Estimates from a network trained on simulations for known or invented materials

Q: What does ML-DFT-r2SCAN give for TaNb2Ni20P6 (I-4m2)?
A: The lowest plasmon frequency is 20.4 eV.

Q: What does ML-r2SCAN with HSE06 band edges give for a N_i center in scandium nitride (Fm-3m) (Δμ at the growth limit of lowest defect ΔHf) (remark: further charges may be stable)?
A: The E_f(q = +2, EF = E_VBM) is 4.69 eV.

Task: estimate the ML-DFT-r2SCAN result for Ca9Co6Ga13Gd3 (P4/mmm) (remark: probably metallic, and in good metals electrons carry most of the heat).
Answer: minimum lattice contribution to the thermal conductivity 0.691 W/(m K)

Task: estimate the ML-DFT-r2SCAN result for Ge2Hf2TeTi3Zn4 (P1).
Answer: mass density 8.23 g/cm3

Q: What does ML-DFT-r2SCAN give for As6MgSc3Zr2 (C2/m)?
A: The T_Debye is 411 K.

Task: estimate the ML-r2SCAN+rVV10 result for Pm-3m KMgF3(100) on Fd-3m Si(111), fit 4.
Answer: minimum interfacial distance 1.76 Å

Q: What does ML-r2SCAN+U give for CuHfLi4O11V2 (C2/c)?
A: The Weiss temperature θW is -3 K.

Q: What does ML-r2SCAN+U shifted to the HSE06 gap give for CaFeNpS6 (P-31c)?
A: The RI at 589 nm (polarization ⊥ c) is 3.59.